ML-r2SCAN+rVV10 with HSE06 band edges predicts that ZnTe(110) [F-43m] on top of AlAs(110) [F-43m], fit 2 has a valence-band edge of ZnTe above that of AlAs of 0.2 eV. ML-RPBE gives a (001)-oriented surface of Mo<sub>2</sub>Cu [I4/mmm, No. 139] a RPBE adsorption energy of OOH of 2.7 eV.